To the reader: each result here is what a machine-learned model estimates the named functional would give, not a calculation or measurement. Some random noise has been added.

The interface segregation energy (lowest-energy interface site minus semiconductor bulk site) that surrogate r2SCAN assigns to a single vanadium interstitial in the interfacial region of Gd3Si5 (AlB2 type with ordered vacancies)/SiGe(110) (remark: an idealized interface) is -2.89 eV.
Note on Ru(0001) deposited over Mn impurities at 1.0e15 cm⁻² on B-ended NbB2(0001) (aluminium diboride structure) (remark: this method has passed no lab check, and failed one on pairs that react): interfacial work of separation with surrogate r2SCAN+rVV10 is 5.35 J/m².
We consider the Sb_Si substitutional defect at the interface of amorphous B0.9Hf0.1O1.55 on Si(001) (remark: an idealized interface; a learned potential made the glass), for which the surrogate r2SCAN dopant segregation energy (best interface site relative to the semiconductor interior, negative if the interface is preferred) is about -0.2 eV.
The pair dissociation energy (energy needed to split the neutral pair into isolated neutral defects) for Au occupying one Ge site and W on the Ge sublattice side by side in SiGe, ordered as zinc blende (the real alloy is random), according to surrogate HSE06, is 0.8 eV.
Applied to SrTiO3 with the Al-on-Ti substitution sitting right next to a single Cl interstitial, surrogate HSE06 gives the defect-pair binding energy (all species neutral, positive for attraction) as about 0.83 eV.
For an interface holding H at a dose of 7.1e14 cm^-2 between K(110) and MgO(110) (rock salt structure) (remark: not checked against measurements), the surrogate r2SCAN work of separation (relaxed, with the impurity staying on whichever surface gives the lower energy) is 1.3 J/m2.
Within surrogate r2SCAN, the work of separation (relaxed separated slabs minus the joined interface, per unit area, with the impurity on its preferred side) for Cu(111) on ZrC(001) (rock salt structure) with 13.6 atoms/nm² of B between them (remark: not checked against measurements) comes to 2.98 J/m2.
Surrogate r2SCAN | the B-on-Si substitution placed at the CoAl-on-Si(001) interface (remark: an idealized interface) | best-site segregation energy (interface minus semiconductor interior) | -0.8 eV
[surrogate r2SCAN] The minimum segregation energy (interface minus semiconductor interior, at the most favourable site) for Ge on the Si sublattice at the interface of Si(110) with an overlayer of WNi4 (remark: an idealized interface) is 0.0 eV.
